Properties predicted by machine learning (not calculations)

SrTi4O9 (P4/n) | ML-r2SCAN | electronic contribution to the dielectric constant: 4.01
LiCa2ICl3F (P-1) | ML-r2SCAN | optical dielectric constant calculated with r2SCAN: 2.78
GaPtSbO6 (P42nm) | ML-r2SCAN and HSE06 | electronic contribution to the dielectric constant: 4.95
Cd3Cu7HgTeI10Br3 (P1) | ML-HSE06 | electronic contribution to the dielectric constant: 5.00
BaY2CoO5 (P21/c) | ML-HSE06 | electronic contribution to the dielectric constant: 4.11
MgCu2Se2 (P-3m1, no. 164) | ML-r2SCAN and r2SCAN+rVV10 | electronic contribution to the dielectric constant: 8.9
BiAgRbCl6 (C2, no. 5) | ML-r2SCAN and r2SCAN+rVV10 | electronic contribution to the dielectric constant: 3.61
ordered Zn1.5Cd1.5SiSe3S2 (P-1, no. 2) | ML-HSEsol | electronic contribution to the dielectric constant: 5.48
SmLa2O4I (C2/c) | ML-r2SCAN | electronic contribution to the dielectric constant: 4.33
MgLa6Ge2S14 (P3, no. 143) | ML-r2SCAN | optical dielectric constant calculated with r2SCAN: 6.40
BiYO2Br2 (P4mm, no. 99) | ML-r2SCAN | electronic contribution to the dielectric constant: 5.09
Bi3In4Ca4SbO17 (P1, no. 1) | ML-HSE06 | electronic contribution to the dielectric constant: 4.33
V2PdO6 (R3m, no. 160) | ML-r2SCANh | electronic contribution to the dielectric constant: 6.46
Ba3BP3O12 (Ibca, no. 73) | ML-HSE06 | electronic contribution to the dielectric constant: 2.63
LaYN2 (R-3m, no. 166) | ML-HSE06 | electronic contribution to the dielectric constant: 8.6
BaAu3GaS4 (Pm-3n) | ML-r2SCAN | electronic contribution to the dielectric constant: 6.28